Estimated by a model fitted to DFT

Q: What does surrogate r2SCAN+rVV10 give for Sb(0001) on Mo-ended Mo3Si(110) (A15 structure) (remark: this method has passed no lab check, and failed one on pairs that react)?
A: The ideal work of separation (W_sep) is 3.15 J/m2.

Q: What does surrogate r2SCAN+rVV10 give for P-3m1 BaMg2Bi2(10-11) on C2/m As2Te3(001)?
A: The separation work is 0.49 J/m2.

Q: What does surrogate r2SCAN+rVV10 give for Ba2ZrO4(001) [I4/mmm] on MoTe2(0001) [P6_3/mmc]?
A: The separation work is 0.39 J/m2.

Q: What does surrogate r2SCAN+rVV10 give for TaNi3(100) [Pmmn] on Cd(0001) [P6_3/mmc]?
A: The separation work is 2.49 J/m2.